LaPrFe₁₀P₆ [#14]; ML-DFT-r2SCAN; energy of formation: -0.59 eV/atom
SrPd₃B [#107]; ML-DFT-r2SCAN; energy of formation: -0.50 eV/atom
Fe₃NiSn₆P₄Rh₁₀ [#193]; ML-DFT-r2SCAN; energy of formation: -0.44 eV/atom
Sc3MnPt12 [P4/mmm]; ML-DFT-r2SCAN; energy of formation: -0.96 eV/atom
UTl4Pb2Se5O [Pma2]; ML-r2SCAN+rVV10; energy of formation: -0.90 eV/atom
SrMgMoPtO6 [P1]; ML-DFT-r2SCAN; energy of formation: -2.18 eV/atom
Hg3BeS4 [P2/c]; ML-r2SCAN+rVV10; energy of formation: -0.38 eV/atom
NaLaCu₂SbAs [#14]; ML-DFT-r2SCAN; energy of formation: -0.74 eV/atom